Approximate values from a learned model for known or invented materials (not simulated directly)

With ML-r2SCAN+rVV10, we obtain for La5Ga2Te2 (Cmce) a plasma frequency of 1.51 eV.
Calculations on In2Cu2S (#6) with ML-r2SCAN+rVV10 yield a formation energy of -0.22 eV per atom.